Surrogate-model predictions

crystal	functional	remark	result
rhombohedral Cs₂O(0001) with a cubic SrO(100) overlayer	ML-estimated r²SCAN+rVV10	-	work per unit area to separate the interface into two free surfaces 0.2 J m-2
orthorhombic Si₂N₂O(110) with a tetragonal Nb₅Si₃(110) overlayer	ML-estimated r²SCAN+rVV10	this method failed a lab check: work of separation	work per unit area to separate the interface into two free surfaces 2.9 J m-2
tetragonal TaBO₄(110) with an orthorhombic LaAsTe(001) overlayer	ML-estimated r²SCAN+rVV10	-	work per unit area to separate the interface into two free surfaces 1.1 J m-2
cubic ScNiSb(100) with an orthorhombic FeAl₃Si₂(100) overlayer	ML-estimated r²SCAN+rVV10	this method failed a lab check: work of separation	work per unit area to separate the interface into two free surfaces 2.1 J m-2
cubic LaSb(100) with a tetragonal In(101) overlayer	ML-estimated r²SCAN+rVV10	-	work per unit area to separate the interface into two free surfaces 0.9 J m-2
K(110) in contact with ThO₂(111)	ML-estimated r²SCAN+rVV10	this method failed a lab check: a work of adhesion's change between two substrates	reversible work per unit area to separate the interface into two free surfaces 0.3 J m-2
orthorhombic BiTi₈O₇(010) with a tetragonal NbP(101) overlayer	ML-estimated r²SCAN+rVV10	-	work per unit area to separate the interface into two free surfaces 2.1 J m-2
Fm-3m ScN(100) on Fm-3m CaTe(100)	ML-estimated r²SCAN+rVV10	-	work per unit area to separate the interface into two free surfaces 0.4 J m-2